Estimates, from a fitted model

Columns: ML-estimated transverse sound velocity v_T [km/s]; ML-estimated Debye temperature θ_D [K]; ML-estimated highest phonon frequency [meV]
K0.95Rb0.05I: 1.4 128 13.5
SbPRh: 3.4 419 50.0
Ti₂SiS: 4.5 598 55.8
HfAs₄S₈ (space group F4̄3m, no. 216): 2.0 217 49.5
scandium(III) iodide (ScI₃): 1.5 134 30.7
ZnNb₃S₆ (zinc niobium sulfide): 3.1 332 54.3
ScV₂C (scandium vanadium carbide): 4.0 504 76.4
HoMnSO (space group P4/nmm, no. 129): 2.6 300 61.6
La0.94Ce0.06Cu0.97Sb2: 2.0 232 21.0
MnZnGe2As4: 2.4 280 34.6
Ba₀.₄₂K₀.₅₈Fe₂As₂ (barium potassium iron arsenide): 2.4 272 35.5
Sr2Te3O8: 2.0 256 92.1
Cu₀.₇₅Rb₀.₂₅InTe₂ (copper rubidium indium telluride): 1.7 170 23.4
NaMn2: 2.6 309 35.1
Ba0.42Ni4Sb7.7Sn4.3: 2.4 269 26.4
Gd₀.₉₆Tb₀.₀₄ intermetallic: 1.7 177 15.2
F2 (space group P63/mmc): 1.4 156 138
Ba₄As₂O₉: 2.5 320 103
Li₂.₄In₀.₈Ag₀.₇₆₈Cu₀.₀₃₂ intermetallic: 2.0 249 45.2
Nd₁.₅Ca₃.₅Ge₄ (neodymium calcium germanide): 2.9 304 30.1
Sr₂CdSb₂ (strontium cadmium antimonide): 2.0 211 20.7
Zr₁.₁₂Ir₀.₇₈₄Co₀.₁₉₆Sb₀.₉ (zirconium iridium cobalt antimonide): 2.6 300 30.3
Ag₂Se₀.₈S₀.₂: 1.3 152 31.9
Ba₀.₈₇Sr₀.₁₃Si₂ (barium strontium silicide): 2.6 302 60.2
Cs₃Zn₂₀ intermetallic: 2.1 248 26.8
B₄F₁₇LiMg₂: 2.5 354 146
Ta₂PC: 3.5 471 80.4
Mn₁.₀₇₁Ag₀.₀₀₆Cu₀.₀₁₄Zn₀.₀₀₉Te: 1.9 191 24.2
InSb₀.₃P₀.₇: 2.4 261 38.7